Surrogate-model predictions

Q: What does ML-predicted r2SCAN+rVV10 give for C2/m TaAs2(20-1) on P6222 TaGe2(10-10)?
A: The work of interfacial separation is 2.3 J/m².

Q: What does ML-predicted r2SCAN+rVV10 give for SiO2(100) [P41212] covered by rhombohedral GeTe(11-20)?
A: The work of interfacial separation is 1.4 J/m².

Task: estimate the ML-predicted r2SCAN+rVV10 result for TiN(001) on CaO(110) (rock salt structure) (remark: this method failed a lab check: a work of adhesion's change between two substrates).
Answer: work of separation (WoS) 1.2 J/m²

Task: estimate the ML-predicted r2SCAN+rVV10 result for tetragonal BaTiO3(100) covered by orthorhombic Cr3C2(100) (remark: this method failed a lab check: work of separation).
Answer: work of interfacial separation 3.1 J/m²